ML estimates for materials that may not exist

ML-r2SCAN+rVV10 run on ZrS2 monolayer/HfN(100) interface finished: rigid work of separation = 2.18 J m⁻²